Ni2GaAs (space group Fm-3m, cubic) was studied in ML-r2SCAN, where its bulk elastic modulus equals 146 GPa.

Within ML-r2SCAN, the (100) surface of SmLa4C4 (space group C2/m, monoclinic) is found to have an E_vac − EF of 2.76 eV.

Within ML-r2SCAN, Co3Ta (space group Cm, monoclinic) is found to have a ħω_p of 2.71 eV.

Within ML-r2SCAN, Ru3Al deposited on SiO2 (remark: a learned potential made the glass; this method failed a lab check) is found to have a Φm,eff of 4.34 eV.

the β-Al1.25In0.25Ga0.5O3/β-(AlxGa1−x)2O3 (x = 0.125) heterojunction (substrate: β-Al1.25In0.5Ga0.25O3(−201)) was studied in an ML model of a dielectric-dependent hybrid with spin–orbit coupling (remark: this method failed a lab check), where its VBM of β-Al1.25In0.25Ga0.5O3 relative to β-Al0.25Ga1.75O3 equals -0.13 eV.

Within ML-r2SCAN+rVV10, Rh5Pd3Sb (space group Ima2, orthorhombic) is found to have an estimated energy gap of 0.00 eV.

ScCoCa2PO3 (space group P4/nmm, tetragonal) was studied in ML-r2SCAN (remark: without LO-TO splitting), where its top zone-centre optical mode equals 719 1/cm.

Within ML-r2SCAN+rVV10, Si8H6Br2Zn2N4 (space group P21/c, monoclinic) is found to have an effective mass (holes) of 1.13 m₀.